compound & symmetry & theory & predicted E$_{gap}$ [eV] \\
\hline
LaBiAuMg2 & Pmmn & ML-r²SCAN & 0.00 \\
Co$_{2}$SnY$_{5}$ & I4/mcm, tetragonal & ML-r²SCAN & 0.00 \\
Ag$_{2}$Al$_{7}$La$_{2}$Y & R$\bar{3}$m, rhombohedral & ML-r²SCAN & 0.00 \\
Zr5Ge2Sb2 & P4332 & ML-r²SCAN & 0.00 \\
CuMn$_{4}$Ti$_{3}$ & Pmma, orthorhombic & ML-r²SCAN & 0.00 \\
AuGeIn & Cmcm, orthorhombic & ML-r2SCAN+rVV10 & 0.00 \\
Cs2K4Sr2O5 & C2/m & ML-r²SCAN & 1.85 \\
Sc15InW16N48 & R3 & ML-r2SCANh & 2.38 \\
PdPtTe$_{6}$Zn$_{2}$ & R3, rhombohedral & ML-r²SCAN & 0.00 \\
C$_{2}$GeNNb$_{4}$ & P$\bar{6}$m2, hexagonal & ML-r²SCAN & 0.00 \\
AlS$_{3}$Si & C2/m, monoclinic & ML-r²SCAN & 2.51 \\
Sc2In3Sb2Se5 & Cc & ML-r2SCAN+rVV10 & 0.00 \\